Task: estimate the ML-r²SCAN result for Ba$_3$Sc$_3$NbGe$_2$O$_{14}$ [P321, trigonal].
Answer: mean electron mass 2.3 electron masses

Task: estimate the ML-r²SCAN result for Zr$_4$Co$_2$As$_5$ [P$\bar{6}$m2, hexagonal].
Answer: energy of formation -0.9 eV per atom

Task: estimate the ML-r2SCAN+D4 result for a (010)-oriented PNO surface [P2$_1$2$_1$2$_1$, orthorhombic].
Answer: surface energy 1.2 J/m²

Task: estimate the ML-r²SCAN result for Si$_{0.77}$La$_{0.23}$O$_x$N$_y$ glass (N/(N+O) = 0.27) (remark: a learned potential made the glass).
Answer: formation energy -2.5 eV/atom

Task: estimate the ML-r²SCAN result for Li$_2$ZnW$_2$O$_8$ [C2/c, monoclinic].
Answer: shear modulus 47 GPa

Q: What does ML-r²SCAN give for Nb-doped Al at 700 K?
A: The free energy of segregation to grain boundaries is -0.4 eV.

Q: What does ML-r²SCAN give for the AlSb(001)/Zr$_3$Ir interface?
A: The interface energy is 0.1 J/m².

Task: estimate the ML-r2SCAN+rVV10 result for Ta$_3$In$_3$Ga$_4$Te$_{10}$Pt$_7$ [R$\bar{3}$m, rhombohedral].
Answer: shear modulus 27 GPa

Task: estimate the ML-r2SCAN+U result for Na$_2$PuMnAlO$_6$ [I4/mmm, tetragonal].
Answer: hole mass 2.7 m_e

Q: What does ML-HSE06+SOC give for In0.375Ga0.625As/Al0.875Ga0.125Sb on InP(001) (remark: this method failed a lab check)?
A: The electron barrier from the first layer into the second is 0.8 eV.

Q: What does ML-HSE06+SOC give for Al0.125Ga0.875As/Ge on GaAs(001) (remark: this method failed a lab check)?
A: The hole barrier from the first layer into the second is -0.7 eV.

Q: What does ML-r2SCAN+rVV10 with HSE06 band edges give for an As vacancy defect in CuAlSi$_2$As$_4$ [Pmn2$_1$, orthorhombic] (remark: further charges may be stable)?
A: The transition level above valence band (+1/0) is 0.3 eV.

Q: What does ML-HSE06 give for Bi$_2$BeO$_4$ [Fddd, orthorhombic]?
A: The predicted band gap is 2.5 eV.

Q: What does ML-r²SCAN give for a (041)-oriented LiPd$_4$Sb surface [Cmmm, orthorhombic]?
A: The work function is 4.2 eV.

Q: What does ML-r2SCAN+U give for BaYCuCoO5 [P4mm] (remark: without LO-TO splitting)?
A: The top optical phonon is 639 cm⁻¹.

Q: What does ML-r2SCAN+rVV10 give for Tl$_2$MgSnSe$_4$ [I$\bar{4}$2m, tetragonal]?
A: The hole mass is 0.5 m_e.